ML estimates for known or invented materials (not first-principles results).

ML-DFT-HSE06 run on ZnBeS2 (Cm, no. 8) finished: electronic contribution to the dielectric constant = 5.02
ML-DFT-r2SCAN run on MgZrZn3 (Cmcm), (021) surface finished: surface energy σ = 1.43 J m⁻²
ML-DFT-r2SCAN run on HgCrTeO6 (P312, no. 149), (0001) surface plane finished: ionization potential (IP) = 6.25 eV
ML-DFT-r2SCAN run on Hf2GeN4 (R-3, no. 148) finished: predicted bandgap = 2.56 eV